Estimates, from a fitted model

For each compound: ML-estimated work function [electron-volts]; ML-estimated ΔH_f [eV per atom]; ML-estimated Debye temperature [K]; ML-estimated bulk modulus [GPa]
NaTmO3: 4.34 -2.60 372 81
EuSc6: 3.15 -0.07 272 44.2
Dy0.1Ce0.9Te6.2 (dysprosium cerium telluride): 4.63 -0.59 157 30.8
H6WCNCl3: 4.80 -0.48 210 14.9
Co-Ni compound Co0.8Ni0.2: 4.74 -0.02 454 185
Ti0.8Ge0.2O2: 5.66 -3.00 676 205
Ge2H6S [Pbcn]: 4.82 0.03 214 8.0
CrTaS4: 5.27 -1.04 273 47.6
La0.4Pr0.6B6.09 (lanthanum praseodymium boride): 2.64 -0.51 739 175
CuAs(ZrSe3)2: 5.26 -0.96 212 39.7
Co2S9 (cobalt sulfide): 5.02 -0.30 326 33.3
Ge0.99Sn0.01Te: 4.76 -0.23 213 36.1
Cr5Ge8Au: 4.62 -0.08 394 126
MnIn2FeS6 (manganese indium iron sulfide): 4.90 -0.74 266 51
Pt0.4Pd0.6Se2 (platinum palladium selenide): 5.20 -0.33 209 49.5
Pr-Zr-Ni compound Pr2Zr2Ni7: 3.60 -0.46 294 121